Estimates for ideal, clean interfaces

{"formula": "hexagonal Er(10-10) with a cubic TbHg(110) overlayer", "xc": "estimated r2SCAN+rVV10", "interfacial work of separation [J m⁻²]": 2.27}
{"formula": "rhombohedral Ba3P2O8(0001) with a cubic Fe4N(111) overlayer", "xc": "estimated r2SCAN+rVV10", "remark": "this method failed a lab check: work of separation", "interfacial work of separation [J m⁻²]": 0.58}
{"formula": "hexagonal Dy(10-10) with a cubic ErMg(100) overlayer", "xc": "estimated r2SCAN+rVV10", "interfacial work of separation [J m⁻²]": 2.17}
{"formula": "rhombohedral PdCoO2(01-15) with a cubic LaSb(100) overlayer", "xc": "estimated r2SCAN+rVV10", "interfacial work of separation [J m⁻²]": 2.06}
{"formula": "tetragonal CrO2(110) with a tetragonal Pt2Si(100) overlayer", "xc": "estimated r2SCAN+rVV10", "interfacial work of separation [J m⁻²]": 1.38}
{"formula": "rhombohedral Bi3Se4(0001) with a tetragonal TiAl(101) overlayer", "xc": "estimated r2SCAN+rVV10", "interfacial work of separation [J m⁻²]": 2.07}
{"formula": "cubic ScB12(110) with a cubic TiIr3(100) overlayer", "xc": "estimated r2SCAN+rVV10", "interfacial work of separation [J m⁻²]": 4.88}
{"formula": "Ce(001) deposited on RuB2(210) (ruthenium diboride structure)", "xc": "estimated r2SCAN+rVV10", "remark": "this method has passed no lab check, and failed one on pairs that react", "interfacial work of separation [J m⁻²]": 3.79}
{"formula": "Fm-3m CaTe(100) on Pnna GeAsSe(001)", "xc": "estimated r2SCAN+rVV10", "interfacial work of separation [J m⁻²]": 0.28}
{"formula": "cubic VRh3(100) with a hexagonal Ti2AlC(0001) overlayer", "xc": "estimated r2SCAN+rVV10", "interfacial work of separation [J m⁻²]": 5.51}
{"formula": "cubic PbF2(110) with an orthorhombic Sb2Se3(100) overlayer", "xc": "estimated r2SCAN+rVV10", "interfacial work of separation [J m⁻²]": 0.28}
{"formula": "tetragonal Mo5Ge3(110) with an orthorhombic FeAl6(111) overlayer", "xc": "estimated r2SCAN+rVV10", "interfacial work of separation [J m⁻²]": 3.3}
{"formula": "cubic RhSi(100) with a cubic Au(111) overlayer", "xc": "estimated r2SCAN+rVV10", "interfacial work of separation [J m⁻²]": 2.26}
{"formula": "cubic SmRh(100) with a cubic Nb3Ge(100) overlayer", "xc": "estimated r2SCAN+rVV10", "interfacial work of separation [J m⁻²]": 4.76}
{"formula": "orthorhombic Mg2PN3(100) with a hexagonal WN(10-10) overlayer", "xc": "estimated r2SCAN+rVV10", "remark": "this method failed a lab check: work of separation", "interfacial work of separation [J m⁻²]": 0.8}
{"formula": "cubic ZrW2(100) with a hexagonal Ti5Si3(10-10) overlayer", "xc": "estimated r2SCAN+rVV10", "interfacial work of separation [J m⁻²]": 4.37}
{"formula": "cubic TaC(100) with a cubic TmTl(100) overlayer", "xc": "estimated r2SCAN+rVV10", "interfacial work of separation [J m⁻²]": 2.66}
{"formula": "P-6m2 WC(11-20) on Fm-3m SnTe(111)", "xc": "estimated r2SCAN+rVV10", "remark": "this method failed a lab check: work of separation", "interfacial work of separation [J m⁻²]": 1.65}
{"formula": "cubic AuZn(111) with a hexagonal Cd(0001) overlayer", "xc": "estimated r2SCAN+rVV10", "interfacial work of separation [J m⁻²]": 1.59}
{"formula": "cubic K2SnCl6(100) with a cubic CoAl(100) overlayer", "xc": "estimated r2SCAN+rVV10", "remark": "this method failed a lab check: work of separation", "interfacial work of separation [J m⁻²]": 0.57}
{"formula": "tetragonal BaHfN2(001) with an orthorhombic SrNbO3(010) overlayer", "xc": "estimated r2SCAN+rVV10", "remark": "this method failed a lab check: work of separation", "interfacial work of separation [J m⁻²]": 3.21}
{"formula": "cubic MgS(100) with a tetragonal SrWO4(001) overlayer", "xc": "estimated r2SCAN+rVV10", "interfacial work of separation [J m⁻²]": 0.99}
{"formula": "monoclinic ZrO2(110) with an orthorhombic PbO(100) overlayer", "xc": "estimated r2SCAN+rVV10", "interfacial work of separation [J m⁻²]": 0.71}
{"formula": "orthorhombic InS(101) with a hexagonal Ti(10-11) overlayer", "xc": "estimated r2SCAN+rVV10", "remark": "this method failed a lab check: work of separation", "interfacial work of separation [J m⁻²]": 3.53}
{"formula": "cubic ZrIr3(100) with a cubic NbRh3(100) overlayer", "xc": "estimated r2SCAN+rVV10", "interfacial work of separation [J m⁻²]": 7.51}
{"formula": "Cmcm YGe(010) on R-3m RbPrSe2(0001)", "xc": "estimated r2SCAN+rVV10", "remark": "this method failed a lab check: work of separation", "interfacial work of separation [J m⁻²]": 0.42}
{"formula": "hexagonal Mo2GaC(0001) with a monoclinic ZrTe3(001) overlayer", "xc": "estimated r2SCAN+rVV10", "interfacial work of separation [J m⁻²]": 2.22}
{"formula": "Cu3Au(111) deposited on Y-terminated YB2(0001) (aluminium diboride structure)", "xc": "estimated r2SCAN+rVV10", "remark": "this method has passed no lab check, and failed one on pairs that react", "interfacial work of separation [J m⁻²]": 2.93}
{"formula": "Pa-3 PdAs2(110) on Fm-3m SrF2(110)", "xc": "estimated r2SCAN+rVV10", "remark": "this method failed a lab check: work of separation", "interfacial work of separation [J m⁻²]": 0.4}
{"formula": "HfO2(100) (Pca21) with a monoclinic TaON(100) overlayer", "xc": "estimated r2SCAN+rVV10", "interfacial work of separation [J m⁻²]": 3.11}
{"formula": "Fm-3m NaBr(110) on I-42d AgGaSe2(101)", "xc": "estimated r2SCAN+rVV10", "interfacial work of separation [J m⁻²]": 0.32}
{"formula": "Fm-3m Ni(110) on P63/mmc Lu(10-11)", "xc": "estimated r2SCAN+rVV10", "interfacial work of separation [J m⁻²]": 4.65}